Approximate values from a learned model for possibly hypothetical materials (not calculations)

We ran ML-RPBE on the (0001) La12Al6GaCu6Ag2 surface (R-3m, No. 166) and found that its O adsorption energy (RPBE) is -2.35 eV.
When the (110) zinc germanium arsenide surface (I-42d, No. 122) is calculated with an ML model of the study of adsorption in HSE06 (starting from r2SCAN's structures), the E_ads of OH (HSE06) is 0.21 eV.
We ran ML-RPBE on the (100) V32C31 surface (Pm-3m, No. 221) and found that its N adsorption energy (RPBE) is -0.40 eV.
When the (10-14) Ti3C2Rh surface (P-3m1, No. 164) is calculated with an ML model of the study of adsorption in HSE06 (starting from r2SCAN's structures), the E_ads of CO (HSE06) is -2.32 eV.
When the (100) Cs2ZrSnS4 surface (Pbcm, No. 57) is calculated with an ML model of the study of adsorption in HSE06 (starting from r2SCAN+rVV10's structures), the E_ads of CO (HSE06) is -0.16 eV.
When the (001) surface of VNi6Sn (P4/mmm) is calculated with ML-RPBE, the H adsorption energy (RPBE) is -0.49 eV.
We ran ML-RPBE on the (121) surface of DyNiO3 (Pnma) and found that its H adsorption energy (RPBE) is -1.83 eV.
We ran an ML model of the study of adsorption in HSE06+D4 (starting from r2SCAN+rVV10's structures) on the (110) silver aluminium sulfide surface (I-42d, No. 122) and found that its adsorption energy E_ads of CO calculated using HSE06 with the D4 dispersion correction is -0.56 eV.
We ran an ML model of the study of adsorption in HSE06+D4 (starting from r2SCAN's structures) on the (10-10) Ti3FeZn2 surface (P-3m1, No. 164) and found that its adsorption energy E_ads of CO calculated using HSE06 with the D4 dispersion correction is -3.06 eV.
When the (021) surface of LaSiN2 (Cmce) is calculated with ML-RPBE, the S adsorption energy (RPBE) is -2.30 eV.
We ran ML-RPBE on the (11-20) surface of Cd3GaSb (P-6m2) and found that its O adsorption energy (RPBE) is 0.39 eV.
When the (103) ErCu2Sn2 surface (I4/mmm, No. 139) is calculated with ML-RPBE, the ΔE_CO* (RPBE) is -0.63 eV.